Rough figures, taken from calculations and perturbed at random

- periclase (MgO), H interstitial paired with substitutional Na on the Mg site: approximate hybrid DFT (HSE06) association energy ((Na_{Mg}–Hᵢ)⁰ formed from Na_{Mg}⁻¹ + Hᵢ⁺¹, energy cost of separating the pair) 0.75 eV
- alpha-Al2O3 in R-3c, Ga on Al's site next to interstitial H: approximate hybrid DFT (HSE06) (remark: Ga_Al–H_i(-3) has rearranged away from the named sites; some electrons of Ga_Al–H_i(-3) may be the host's own; some electrons of Ga_Al(-2) may be the host's own) association energy (n-type limit, E_F = E_c, energy cost of separating the pair) -0.11 eV
- monoclinic HfZrO₄ in Pc, #7, O vacancy paired with substitutional Mg on the Hf site, ordered mixed crystal: approximate hybrid DFT (HSE06) (remark: the host may rearrange around Mg_Hf–v_O(+2); a lower state of Mg_Hf–v_O(+2) may be missing; the host may rearrange around Mg_Hf(+1); a lower state of Mg_Hf(+1) may be missing) association energy (Fermi level at the host's own trapped hole's level, energy cost of separating the pair) 0.61 eV
- wurtzite ZnO, substitutional In on the Zn site paired with substitutional F on the O site: approximate hybrid DFT (HSE06) association energy (neutral defects, energy cost of separating the pair) -0.49 eV
- hexagonal La2O3 in P-3m1, interstitial H next to interstitial H: approximate hybrid DFT (HSE06) association energy (E_F = E_v + E_g/2, energy cost of separating the pair) 0.08 eV
- zinc-blende CdTe in F-43m, #216, substitutional In on the Cd site paired with substitutional Cl on the Te site: approximate hybrid DFT (HSE06) association energy ((Cl_{Te}–In_{Cd})⁺² formed from Cl_{Te}⁺¹ + In_{Cd}⁺¹, energy cost of separating the pair) -0.33 eV
- m-ZrO₂, substitutional Ta on the Zr site paired with substitutional Al on the Zr site: approximate hybrid DFT (HSE06) association energy ((Al_{Zr}–Ta_{Zr})⁺¹ formed from Al_{Zr}⁰ + Ta_{Zr}⁺¹, energy cost of separating the pair) 0.29 eV
- alpha-quartz SiO2 in P3221, C on Si's site next to N on O's site: approximate hybrid DFT (HSE06) (remark: some electrons of C_Si(-2) may be the host's own; the host may rearrange around C_Si(-2)) association energy (n-type limit, E_F = E_c, energy cost of separating the pair) -0.2 eV